{"formula": "SnH6C2OSF2", "sg": "P-1, triclinic", "xc": "ML-HSE", "predicted band gap [eV]": 5.1}
{"formula": "BeSc2Se4", "sg": "Fd-3m, cubic", "xc": "ML-HSE", "predicted band gap [eV]": 1.0}
{"formula": "ReI2", "sg": "P21/m", "xc": "ML-HSE", "predicted band gap [eV]": 1.4}
{"formula": "RbCuZnS2", "sg": "Cmme, orthorhombic", "xc": "ML-HSE", "predicted band gap [eV]": 3.2}
{"formula": "Al4Zn4In3GaTe16", "sg": "Cmcm, orthorhombic", "xc": "ML-HSE", "predicted band gap [eV]": 1.5}
{"formula": "Ni2Rh2O5", "sg": "P321", "xc": "ML-HSE", "predicted band gap [eV]": 2.7}
{"formula": "Ta3NiN6", "sg": "Cmmm, orthorhombic", "xc": "ML-HSE", "predicted band gap [eV]": 0.0}
{"formula": "Li5ScTi2Ni2S10", "sg": "Imma, orthorhombic", "xc": "ML-HSE", "predicted band gap [eV]": 1.3}
{"formula": "NaLiCa4Sb2O2", "sg": "Pmm2, orthorhombic", "xc": "ML-HSE", "predicted band gap [eV]": 1.5}
{"formula": "Ca2SbN3", "sg": "Cmc21", "xc": "ML-DD-r2SCANH with spin-orbit coupling", "predicted band gap [eV]": 3.2}
{"formula": "Li2BaSnS4", "sg": "I-42m, tetragonal", "xc": "ML-HSE", "predicted band gap [eV]": 3.4}
{"formula": "KCaP", "sg": "P63/mmc, hexagonal", "xc": "ML-HSE", "predicted band gap [eV]": 2.0}
{"formula": "MnAu3PtO6", "sg": "C2/c, monoclinic", "xc": "ML-HSE", "predicted band gap [eV]": 0.5}
{"formula": "Li8Al8O19", "sg": "Cm, monoclinic", "xc": "ML-HSE", "predicted band gap [eV]": 5.2}
{"formula": "AgPt2O6", "sg": "P-31m, trigonal", "xc": "ML-HSE", "predicted band gap [eV]": 0.0}
{"formula": "ZnMgSbF", "sg": "R-3", "xc": "ML-G0W0 with spin-orbit coupling", "predicted band gap [eV]": 1.1}